# Surrogate-model predictions for known or invented materials

We ran ML-r2SCAN+rVV10 on tetragonal InGaP₂ (100) [zincblende (110)] deposited on cubic ZnTe (110) (remark: this method failed a lab check) and found that its W_sep is 1.03 J/m^2.

We ran ML-r2SCAN+rVV10 on NaCl-type TbN (100) deposited on tetragonal BaSe₃ (001) (remark: this method failed a lab check) and found that its W_sep is 0.63 J/m^2.

We ran ML-r2SCAN+rVV10 on distorted antiperovskite Ca₃AsN (001) deposited on tetragonal SnO₂ (100) (remark: this method failed a lab check) and found that its W_sep is 1.40 J/m^2.

We ran ML-r2SCAN+rVV10 on cubic Fe (100) deposited on cubic Mg₃NF₃ (100) (remark: this method failed a lab check) and found that its W_sep is 1.62 J/m^2.